This document contains no calculations or measurements, only machine-learned estimates of what each named method would give. Some random noise has been added.

As for the AuGa (relaxed from COD 9008926)/Ge(110) interface with one C atom in place of a host Ge atom (remark: an idealized interface), the interface segregation energy (lowest-energy interface site minus semiconductor bulk site) with surrogate r2SCAN comes out at -1.0 eV.
Modelling a single B interstitial at the junction of NiGe and Si(111) (remark: an idealized interface) with surrogate r2SCAN, one finds that the dopant segregation energy (positive if the dopant prefers the semiconductor interior to every interface site) is -3.4 eV.
Evaluating the segregation energy (minimum dopant energy over interface sites minus its energy within the semiconductor) for the Nb interstitial at the buried interface of TiSi2-covered Ge(110) (remark: an idealized interface) with surrogate r2SCAN gives -3.2 eV.
Note on the ZrGe/Si(111) interface with the C_i defect (remark: an idealized interface): solute segregation energy (energy with the dopant at its preferred interface site less that with it in the semiconductor) with surrogate r2SCAN is -2.62 eV.
The surrogate r2SCAN number for the segregation energy of one Ge atom in place of a host Si atom at the boundary between Si(111) and a film of Ni5Ga3 (relaxed from COD 1523251) (remark: an idealized interface) is about 0.3 eV.
Within surrogate r2SCAN, the bulk-to-interface transfer energy (dopant energy at the best interface site minus that in the semiconductor) for C at an interstitial site at the boundary between Si(111) and a film of Y (remark: an idealized interface) comes to -3.5 eV.
If you need the interface segregation energy (referenced to the dopant inside the semiconductor, negative if the best interface site attracts it) for an interstitial Ni atom at the plane of contact between Lu and Si(111) (remark: an idealized interface), surrogate r2SCAN gives -2.11 eV.
The entry for an interface between Au3Zn and Si(111) containing the Mo interstitial (remark: an idealized interface) records the surrogate r2SCAN segregation energy (negative when the best interface site is more stable than a site inside the semiconductor) as -1.2 eV.
The table lists the surrogate r2SCAN segregation energy (best interface site versus semiconductor bulk, negative values favour pile-up) for C on a host lattice site at an interface site in the Ir/Ge(001) stack (remark: an idealized interface) as 0.11 eV.
With exchange and correlation described by surrogate r2SCAN, the best-site segregation energy (interface minus semiconductor interior) for the Bi_Si substitutional defect at the boundary between Si(110) and a film of Lu (remark: an idealized interface) is about -1.8 eV.
With exchange and correlation described by surrogate r2SCAN, the segregation energy (best interface site versus semiconductor bulk, negative values favour pile-up) for an interface between V2B3 (relaxed from COD 1510956) and Si(001) containing In at a site normally held by Si (remark: an idealized interface) is -1.3 eV.
